an ML model of a dielectric-dependent hybrid + SOC gives the junction between SrHfₓTi₁₋ₓO₃ (x = 0.75) and LaAlₓSc₁₋ₓO₃ (x = 0.25), coherently strained to (001)-oriented KTa₀.₂₅Nb₀.₇₅O₃ (remark: this method failed a lab check) a ΔE_v (SrHf₀.₇₅Ti₀.₂₅O₃ relative to LaAl₀.₂₅Sc₀.₇₅O₃) of -0.31 eV.

an ML model of a dielectric-dependent hybrid + SOC gives PbZr0.75Ti0.25O3/KNb0.5Sb0.5O3 on SrZr0.75Sn0.25O3(001) (remark: this method failed a lab check) a ΔE_v (PbZr₀.₇₅Ti₀.₂₅O₃ relative to KNb₀.₅Sb₀.₅O₃) of 0.97 eV.

an ML model of a dielectric-dependent hybrid + SOC predicts that the junction between β-(InₓGa₁₋ₓ)₂O₃ (x = 0.125) and β-AlInₓGa₁₋ₓO₃ (x = 0.25), coherently strained to (001)-oriented β-Al₀.₅In₀.₂₅Ga₁.₂₅O₃ (remark: this method failed a lab check) has a ΔE_v (β-In₀.₂₅Ga₁.₇₅O₃ relative to β-AlIn₀.₂₅Ga₀.₇₅O₃) of 0.14 eV.

an ML model of a dielectric-dependent hybrid + SOC predicts that SrHf0.5Ti0.5O3/KTaO3 on KTaO3(001) (remark: this method failed a lab check) has a ΔE_v (SrHf₀.₅Ti₀.₅O₃ relative to KTaO₃) of -0.02 eV.

an ML model of a dielectric-dependent hybrid + SOC gives the junction between β-(InₓGa₁₋ₓ)₂O₃ (x = 0.125) and β-(AlₓIn₁₋ₓ)₂O₃ (x = 0.75), coherently strained to (2̄01)-oriented β-Al₀.₂₅Ga₁.₇₅O₃ (remark: this method failed a lab check) a ΔE_v (β-In₀.₂₅Ga₁.₇₅O₃ relative to β-Al₁.₅In₀.₅O₃) of 0.19 eV.

an ML model of a dielectric-dependent hybrid + SOC gives YInO3/YGaO3 on La0.5Y0.5ScO3(001) (remark: this method failed a lab check) a ΔE_v (YInO₃ relative to YGaO₃) of 0.22 eV.

an ML model of a dielectric-dependent hybrid + SOC gives the junction between SrₓPb₁₋ₓSnO₃ (x = 0.5) and SrZrO₃, coherently strained to (001)-oriented GdScO₃ (remark: this method failed a lab check) a ΔE_v (Sr₀.₅Pb₀.₅SnO₃ relative to SrZrO₃) of 1.00 eV.

an ML model of a dielectric-dependent hybrid + SOC gives the junction between β-Al₁.₅In₀.₂₅Ga₀.₂₅O₃ and β-Al₁.₂₅In₀.₂₅Ga₀.₅O₃, coherently strained to (001)-oriented β-AlIn₀.₂₅Ga₀.₇₅O₃ (remark: this method failed a lab check) a ΔE_v (β-Al₁.₅In₀.₂₅Ga₀.₂₅O₃ relative to β-Al₁.₂₅In₀.₂₅Ga₀.₅O₃) of -0.07 eV.

an ML model of a dielectric-dependent hybrid + SOC gives the junction between KNbO₃ and KSbO₃, coherently strained to (001)-oriented SrTiO₃ (remark: this method failed a lab check) a ΔE_v (KNbO₃ relative to KSbO₃) of 0.33 eV.

an ML model of a dielectric-dependent hybrid + SOC predicts that the junction between KTaO₃ and Ba₀.₅Pb₀.₅Hf₀.₂₅Ti₀.₇₅O₃, coherently strained to (001)-oriented KTa₀.₂₅Sb₀.₇₅O₃ (remark: this method failed a lab check) has a ΔE_v (KTaO₃ relative to Ba₀.₅Pb₀.₅Hf₀.₂₅Ti₀.₇₅O₃) of -0.86 eV.

an ML model of a dielectric-dependent hybrid + SOC gives the junction between Sr₀.₅Pb₀.₅Zr₀.₇₅Hf₀.₂₅O₃ and La₀.₅Bi₀.₅Al₀.₂₅In₀.₇₅O₃, coherently strained to (001)-oriented LSAT (remark: this method failed a lab check) a ΔE_v (Sr₀.₅Pb₀.₅Zr₀.₇₅Hf₀.₂₅O₃ relative to La₀.₅Bi₀.₅Al₀.₂₅In₀.₇₅O₃) of 0.18 eV.

an ML model of a dielectric-dependent hybrid + SOC gives the junction between BaTiO₃ and SrHfO₃, coherently strained to (001)-oriented SrTiO₃ (remark: this method failed a lab check) a ΔE_v (BaTiO₃ relative to SrHfO₃) of 0.83 eV.